# Values estimated by a neural network for known or invented materials

ML-r²SCAN run on Ta₃W (space group P2₁/m) finished: incompressibility K = 227 GPa
ML-r²SCAN run on Sc₃Au₂Mg (space group P4/mmm) finished: incompressibility K = 84 GPa
ML-r2SCAN+rVV10 run on Y₈Si₃Te₄S (space group R3̄m) finished: incompressibility K = 71 GPa
ML-r²SCAN run on C6H3N5 (space group P21/c) finished: incompressibility K = 13 GPa